Estimates for ideal, clean interfaces

According to estimated r²SCAN+rVV10, fcc Cu(100) on top of orthorhombic Ta5B6(111) has an ideal work of separation (W_sep) of 3.67 J/m^2.

At the estimated r²SCAN+rVV10 level, Pm-3m Pd3Sn(110) on R-3m NaErS2(10-14) (remark: this method failed a lab check: work of separation) shows an ideal work of separation (W_sep) of 1.39 J/m^2.

According to estimated r²SCAN+rVV10, tetragonal LaCuOS(102) on top of cubic Ge(100) has an ideal work of separation (W_sep) of 1.03 J/m^2.

At the estimated r²SCAN+rVV10 level, Sc(0001) on an Y-ended aluminium diboride-type YB2(0001) substrate (remark: this method has passed no lab check, and failed one on pairs that react) shows a separation work of 2.28 J/m^2.

According to estimated r²SCAN+rVV10, cubic ScPd3(100) on top of cubic Sr3SnO(100) has an ideal work of separation (W_sep) of 2.13 J/m^2.

According to estimated r²SCAN+rVV10, orthorhombic CrB(111) on top of hexagonal YCu5(10-10) has an ideal work of separation (W_sep) of 3.53 J/m^2.

At the estimated r²SCAN+rVV10 level, cubic PbS(110) on top of orthorhombic Ca2SnO4(010) shows an ideal work of separation (W_sep) of 1.31 J/m^2.

According to estimated r²SCAN+rVV10, orthorhombic ScGe(111) on top of orthorhombic Sr2Sn(100) (remark: this method failed a lab check: work of separation) has an ideal work of separation (W_sep) of 0.99 J/m^2.